ML-r2SCAN+rVV10 gives amorphous Nb0.62Zr0.38Ox (remark: a learned potential made the glass) an E of 91 GPa.

ML-r2SCAN+rVV10 gives amorphous La-Li-Al-O-N (cation ratio La:Li:Al = 59:33:8, N/(N+O) = 0.16) (remark: a learned potential made the glass) an E of 76 GPa.

ML-r2SCAN+rVV10 gives amorphous B0.43Si0.35Y0.22Ox (remark: a learned potential made the glass) an E of 64 GPa.

ML-r2SCAN+rVV10 predicts that amorphous Si0.58La0.29Hf0.13Ox (remark: a learned potential made the glass) has an E of 77 GPa.

ML-r2SCAN+rVV10 predicts that amorphous Sn0.36In0.25W0.2Zn0.19Ox (remark: a learned potential made the glass) has an E of 96 GPa.

ML-r²SCAN gives amorphous Ni–Fe–P (77 at.% Ni, 8 at.% Fe and 15 at.% P) (remark: a learned potential made the glass; the modulus is about 15% above a fully relaxed glass's) an E of 121 GPa.

ML-r2SCAN+rVV10 predicts that amorphous Si72Co23P5 oxynitride with 62% N (remark: a learned potential made the glass) has an E of 170 GPa.

ML-r2SCAN+rVV10 gives amorphous Co–Si–B (25 at.% Co, 28 at.% Si and 47 at.% B, density 2.530 g/cm³) (remark: a learned potential made the glass) an E of 215 GPa.

ML-r2SCAN+rVV10 predicts that amorphous Si–Te–Se (17 at.% Si, 59 at.% Te and 24 at.% Se) (remark: a learned potential made the glass) has an E of 15.8 GPa.

ML-r2SCAN+rVV10 gives amorphous Si-Ba-B-O-N (cation ratio Si:Ba:B = 53:31:16, N/(N+O) = 0.35) (remark: a learned potential made the glass) an E of 64 GPa.

ML-r2SCAN+rVV10 gives amorphous Ta64Al27N9 oxynitride with 34% N (remark: a learned potential made the glass) an E of 131 GPa.

ML-r2SCAN+rVV10 gives amorphous Ca55Ti25Zn20 oxide (remark: a learned potential made the glass) an E of 82 GPa.